Output of a DFT surrogate (not calculations):

Li3GdP2 (P-3m1) | ML-r²SCAN+rVV10 | mean electron effective mass 0.34 m_e
PdSe2 (Pbca), (001) surface | ML-r²SCAN+rVV10 | ionization energy 4.92 eV
Mn4Ag2Pd5Pt5 (Fmm2) | ML-r2SCAN | shear modulus 63 GPa
DyVO4 (dysprosium vanadium oxide) (No. 36), Si substitutional on Dy | ML-r²SCAN with HSE06 band edges (remark: further charges may be stable; 4f levels left out) | transition level above valence band (0/-1) 3.67 eV
Cr6Si2B (P-62m) | ML-PBEsol | shear modulus 129 GPa
Cs2HfPu3O12 (C2/m) | ML-r2SCAN | predicted band gap 0.44 eV
MnAu6Zn (Cm), (111) facet | ML-r2SCAN | work function 4.74 eV
amorphous Zr96Y4 oxynitride with 23% N | ML-r²SCAN+rVV10 (remark: a learned potential made the glass) | formation energy -3.17 eV/atom